rhombohedral RbCa<sub>12</sub>Si<sub>4</sub>O<sub>26</sub>S<sub>2</sub>F (R-3m), evaluated at temperature T = 300 K / ML-r²SCAN / heat capacity weighted anharmonic linewidth percent of frequency: 2.76
rhombohedral YBiO<sub>3</sub> (R3c), evaluated at temperature T = 300 K / ML-r²SCAN / heat capacity weighted anharmonic linewidth percent of frequency: 4.13